{"compound": "amorphous Ge26Si24Ga15S35", "method": "ML-DFT-HSE06", "remark": "a learned potential made the glass", "estimated gap without tail states [eV]": 1.97}
{"compound": "Y2O2(O2)", "space_group": "C2/m", "system": "interstitial Cu", "method": "an ML model of the study of a defect (r2SCAN, against HSE06's band edges)", "remark": "further charges may be stable", "defect formation enthalpy at mid-gap E_F under the growth conditions most favourable to the defect [eV]": 2.88}